| Crystal | Method | Electron barrier [eV] |
|---|---|---|
| Cr(110) on LiTaO3(10−10) (lithium niobate structure) | ML-r2SCAN+rVV10 with HSE06 band edges | 0.8 |
| Ir(001)/GaN(11−20) interface | ML-r2SCAN+rVV10 with HSE06 band edges | 1.5 |
| CuAu(101)/rutile-structured GeO2(101) interface | ML-r2SCAN+rVV10 with HSE06 band edges | 0.6 |
| Pt3Sn(111) on V2O5(001) (shcherbinaite structure) | ML-r2SCAN+rVV10 with HSE06 band edges | 0.5 |